Learned estimates of DFT results for real and hypothetical materials (not simulated directly)

compound, symmetry, method, electronic permittivity by r2SCAN
C15H12BrNO2S, "P-1, No. 2", ML-r2SCAN meta-GGA, 3.1